Please note that all values here are machine-learned estimates of the indicated method's results, not actual calculations or measurements. Some random noise has been added.

What does surrogate HSE06 give for the interstitial trapping energy (energy before capture minus energy after, neutral charge states throughout) of a vacancy whose nearest neighbours include one S in Si with a single Fe interstitial attached? about 3.2 eV.
If surrogate HSE06 is used for the product of O at an interstitial site falling into a vacancy left by a missing Hf atom in HfZrO4 (Pc) (remark: all defects neutral), the resulting pairwise binding energy is about 3.16 eV.
The value we adopt for the surrogate r2SCAN dopant segregation energy (positive if the dopant prefers the semiconductor interior to every interface site) of the C_Si substitutional defect at the Si(001) face beneath a layer of amorphous Hf2La2O7 (remark: an idealized interface; a learned potential made the glass) is -1.19 eV.
Note that the surrogate HSE06 binding energy (neutral pair relative to its separate neutral parts, positive if bound) for the 1NN complex of the B interstitial with interstitial Nb in SiGe, ordered as zinc blende (the real alloy is random) is about 2.1 eV.
Estimated relaxed interfacial work of separation for a layer of Sn(100) on a substrate of spinel-type ZnAl2O4(001) with 1.4e15 atoms/cm² of C sandwiched between them (remark: not checked against measurements) (surrogate r2SCAN): 0.3 J/m².
The surrogate HSE06 functional places the pair binding energy for the Al-on-Si substitution with a substitutional Br atom as its nearest neighbour in Si (Fd-3m) (remark: all defects neutral) at 2.43 eV.
